Estimated by a model fitted to DFT

monoclinic HfO2, complex of a Cr atom at an interstitial site and a F interstitial | ML-HSE06 (remark: shallow levels aren't counted) | +1/0 level below the conduction band minimum: 2.61 eV
Al2O3, 0 state of W_Al + V_Al complex, θ-phase | ML-HSE06 | long-range migration barrier: 3.07 eV